Compound	Symmetry	Case	Method	Result
Sr2NiSn6	P-3m1	-	ML-r2SCAN meta-GGA	minimum plasma frequency 3.77 eV
Ni8Al	I4/mmm	-	ML-r2SCAN meta-GGA	second-order elastic constant C11 371 GPa
Pa-3 RuTe2(110) on I-42d CuInS2(101)	-	-	ML-r2SCAN+rVV10	interface dipole potential step ΔV -0.71 eV
Co4Al13	P6_3/mmc	-	ML-r2SCAN meta-GGA	reflectance (λ = 550 nm) 55.1 %
Ti(TaO4)F	C2/c	300 K	ML-r2SCAN meta-GGA	ρc_v 2.49 MJ/(m³ K)
Nb5Ru6Sb	Immm	-	ML-r2SCAN meta-GGA	imaginary part of the dielectric constant due to interband transitions at 1.25 eV 35.9
PrCo3Cu2	P6/mmm	-	ML-r2SCAN meta-GGA	λ at the reflectance dip 538 nm
LaSc3NbPC3	P4/nmm	-	ML-revTPSS	net spin moment 0.000 Bohr magnetons per atom